{"formula": "K4ThMo4O16", "sg": "I41/a", "xc": "ML-r²SCAN", "conduction-band effective mass [m_e]": 5.4}
{"formula": "monoclinic CaZr2Sc9Si3N9(100) surface", "sg": "C2/m", "xc": "ML-r²SCAN", "surface energy per unit area [J m-2]": 1.12}
{"formula": "KBS3", "sg": "C2/m", "xc": "ML-r²SCAN", "εs": 7.5}
{"formula": "orthorhombic Y3Au4Ga4", "sg": "Immm", "xc": "ML-r²SCAN", "heat of formation [eV per atom]": -0.77}
{"formula": "trigonal ordered Hg0.5Cd0.5Te", "sg": "P3m1", "case": "H interstitial defect", "xc": "ML-HSE06", "remark": "further charges may be stable", "donor level (+/0) above Ev [eV]": 0.63}
{"formula": "triclinic SrZr5Si2N10", "sg": "P1", "xc": "ML-r²SCAN", "heat of formation [eV per atom]": -1.61}
{"formula": "cubic NaF(100) on top of tetragonal In(101)", "xc": "ML-r²SCAN+rVV10", "remark": "this method failed a lab check", "ideal work of separation [J m-2]": 0.33}
{"formula": "AuGa2/InP(110) interface", "xc": "ML-r²SCAN", "interfacial energy γ [J m-2]": 0.59}